## La4N2SSe2 [C2/m, #12], (20-1) slab, from the bulk band edges
ML-HSE06 results
ionization potential (IP): 5.11 eV

## F3PSr3 [Pm-3m, #221], (211) slab, from the bulk band edges
ML-r2SCAN results
ionization potential (IP): 2.63 eV

## BN6P3 [C2, #5], (001) slab, from the bulk band edges
ML-HSE06 results
ionization potential (IP): 7.83 eV

## KO8Rb3W2 [Pm, #6], (10-2) slab, from the bulk band edges
ML-HSE06 results
ionization potential (IP): 6.33 eV